Approximate values from a learned model (not first-principles results):

When a film of tetragonal MnIr (110) on monoclinic TaON (100) is calculated with ML-r2SCAN+rVV10, the shortest nearest-neighbour distance across the interface is 1.91 Å.

We ran ML-r2SCAN+rVV10 on a film of body-centered tetragonal In (101) on tetragonal Si3Ge (112) [diamond structure (110)] and found that its shortest nearest-neighbour distance across the interface is 2.65 Å.

When a film of hexagonal InN (0001)A on rock-salt GdSb (100) is calculated with ML-r2SCAN+rVV10, the shortest nearest-neighbour distance across the interface is 2.16 Å.

We ran ML-r2SCAN+rVV10 on a film of cubic LaSe (100) on tetragonal W2B (001) and found that its shortest nearest-neighbour distance across the interface is 2.69 Å.